Estimates for ideal, clean interfaces

| Crystal | Theory | Remark | Interfacial work of separation [J/m^2] |
|---|---|---|---|
| fluorite-type PtIn₂(111) on PbFCl-type LaSF(101) | estimated r2SCAN+rVV10 | this method failed a lab check: work of separation | 0.69 |
| P213 PdGa(111) on Fm-3m CaF2(111) | estimated r2SCAN+rVV10 | this method failed a lab check: work of separation | 0.52 |
| tetragonal Ti₅Te₄(110) on orthorhombic Ba₂ZnBi₂(010) | estimated r2SCAN+rVV10 | this method failed a lab check: work of separation | 0.57 |
| tetragonal NbPd₃(112) on cubic PdCu₃(110) | estimated r2SCAN+rVV10 | - | 3.37 |
| cubic LuNiSb(110) on rhombohedral KNdS₂(10-14) | estimated r2SCAN+rVV10 | - | 0.86 |
| cubic SrZrO₃(100) on orthorhombic RuSb₂(010) | estimated r2SCAN+rVV10 | - | 0.63 |
| cubic Laves phase ZrW₂(110) on orthorhombic YFeO₃(100) | estimated r2SCAN+rVV10 | this method failed a lab check: work of separation | 3.33 |
| I4/mcm Mo5Ge3(110) on Pm-3m YbPd(111) | estimated r2SCAN+rVV10 | - | 3.14 |